# Properties predicted by machine learning for possibly hypothetical materials (not calculations)

When the (110) surface of Ca3 Fe2 Ge3 (space group Cmcm, #63) is calculated with an ML model of the study of adsorption in HSE06+D4 (starting from r²SCAN's structures), the adsorption energy of oxygen from HSE06 with the D4 dispersion correction is -1.52 eV. When Ag2 La6 Zn1 (space group P$\bar{3}$m1, #164) is calculated with ML-r²SCAN, the estimated band gap is 0.00 eV. When CB2 (space group P6/mmm) is calculated with ML-r²SCAN, the average linear thermal expansion coefficient at 300 K is 4.9 ×10⁻⁶ K⁻¹. We ran ML-r²SCAN on ReB$_2$ on β-Ga$_2$O$_3$(010) and found that its specific interfacial energy is 2.78 J/m².